Rough figures, taken from calculations and perturbed at random

{"compound": "wurtzite GaN", "space_group": "P63mc", "system": "B substituting for Ga paired with a C atom occupying a N site", "method": "approximate HSE06", "remark": "B_Ga–C_N(+4) has rearranged away from the named sites; B_Ga–C_N(+3) has rearranged away from the named sites", "+4/+3 ionization level above the VBM [eV]": -0.31}
{"compound": "monoclinic ZrO2", "space_group": "P21/c", "system": "Mg_Zr substitution beside chlorine in place of one oxygen atom", "method": "approximate HSE06", "-1/-2 ionization level above the VBM [eV]": 4.97}
{"compound": "silicon", "system": "substitutional tellurium on the silicon sublattice beside substitutional antimony on the silicon sublattice", "method": "approximate HSE06", "ε(+2/+1) − E_V [eV]": -0.01}
{"compound": "monoclinic HfO2", "system": "Y_Hf substitutional defect immediately neighbouring W on the Hf sublattice", "method": "approximate HSE06", "remark": "some electrons of W_Hf(-3) may be the host's own", "pair binding energy for a Fermi level at the conduction band's bottom [eV]": -0.26}
{"compound": "4H-SiC", "system": "As on interstitial sites in charge state +1, unpaired electrons: 2", "method": "approximate HSE06", "remark": "If the spin changes on the way, to 0 unpaired electrons, the barrier in HSE06 could be as low as 3.06 eV", "kinetic barrier to long-range diffusion (within the (0 0 1) plane) [eV]": 3.44}
{"compound": "wurtzite AlN", "system": "Li on Al's site next to O on N's site", "method": "approximate HSE06", "transition level below conduction band (+1/0) [eV]": 5.06}
{"compound": "cubic BN", "system": "+2 state of interstitial Ru atoms", "method": "approximate HSE06", "long-range migration barrier (in all three dimensions) [eV]": 3.8}
{"compound": "α-Al2O3", "system": "single F atom replacing O paired with one H atom in an interstitial position at nearest-neighbour distance", "method": "approximate HSE06", "remark": "a lower state of F_O–H_i(+3) may be missing", "transition level for +3/+2 relative to the VBM [eV]": -0.48}
{"compound": "hexagonal La2O3", "space_group": "P-3m1", "system": "single O interstitial and one Si atom in place of a host La atom on neighbouring sites", "method": "approximate HSE06", "binding energy evaluated at mid-gap [eV]": 1.2}
{"compound": "tungstenite (WS2)", "space_group": "P63/mmc", "system": "C_S-Nb_W pair", "method": "approximate HSE06", "energy gain upon C_S(0) + Nb_W(-1) → C_S–Nb_W(-1) [eV]": -0.12}
{"compound": "BAs", "space_group": "F-43m", "system": "interstitially diffusing Zn, q = +2, zinc-blende", "method": "approximate r2SCAN", "kinetic barrier to long-range diffusion (in all three dimensions) [eV]": 1.59}
{"compound": "zinc-blende ZnSe", "system": "N interstitial in the +1 charge state, unpaired electrons: 2", "method": "approximate r2SCAN", "remark": "If the spin changes on the way, to 0 unpaired electrons, the barrier in r2SCAN could be as low as 0.99 eV; If the spin changes on the way, to 0 unpaired electrons, the barrier in HSE06 could be as low as 1.06 eV; In r2SCAN, in the smaller cell, this record's own spin lies at only 0.99 eV at the highest saddle of the path with 0 unpaired electrons", "activation energy for migration (in all three dimensions) [eV]": 1.39}
{"compound": "Hf0.5Zr0.5O2 in hafnia's polar orthorhombic form, with Hf and Zr in alternate (001) planes", "system": "first-neighbour pair formed by substitutional Al on the Zr site and F on the O sublattice", "method": "approximate HSE06", "0/-1 ionization level above the VBM [eV]": 5.68}
{"compound": "zinc-blende GaAs", "space_group": "F-43m", "system": "complex of substitutional Ga on the As sublattice and In in place of one Ga atom", "method": "approximate HSE06", "transition level below conduction band (+1/0) [eV]": 0.78}
{"compound": "rutile GeO2", "system": "Si(Ge) diffusing via V(Ge) carrying total charge -4", "method": "approximate HSE06", "diffusion barrier (along [0 0 1]) [eV]": 2.67}
{"compound": "beta-Ga2O3", "system": "nearest-neighbor pair of lithium on the gallium site and beryllium on the gallium site", "method": "approximate HSE06", "fixed-charge binding energy for Be_Ga(-1) + Li_Ga(0) → Be_Ga–Li_Ga(-1) [eV]": 1.13}